Formula & Symmetry & Functional & Result \\
\hline
Hf3ZrSn2Se2 & P3m1 & ML-r2SCAN meta-GGA & Pugh's ratio B/G 2.18 \\
SrYZrTiAs4 & P2/m & ML-r2SCAN meta-GGA & width of the energy range where the principal components of Re ε differ in sign 0.000 eV \\
(31$\bar{2}$) Sr$_{2}$(O$_{2}$)F$_{2}$ surface & C2/m & ML-r2SCAN meta-GGA & predicted surface electronic gap 3.65 eV \\
TiZr$_{2}$Mg & P4mm & ML-r2SCAN meta-GGA & square root of the mean-square Fermi velocity 3.06 ×10⁵ m/s \\
NdSc$_{2}$NbV$_{2}$O$_{12}$ & I4$_{1}$/amd & ML-r2SCAN meta-GGA & θ$_{Debye}$ 516 K \\
Er7Sc4GeTe2S14 & Cmc21 & ML-r2SCAN meta-GGA & longitudinal wave speed c$_{L}$ 4.60 km/s \\
RbC3O3 & C2/m & ML-r2SCAN meta-GGA & stiffness matrix element C$_{13}$ 16 GPa \\
Ca$_{4}$PBr$_{5}$ & C2/m & ML-r2SCAN+rVV10 & mass density 3.25 g/cc \\